# Surrogate-model predictions for materials that may not exist (not first-principles results)

We ran ML-r2SCAN+rVV10 on F12 Ge2 Mg3 Se4 Sr3 (Imm2) and found that its estimated lowest direct bandgap including spin-orbit interaction is 2.79 eV.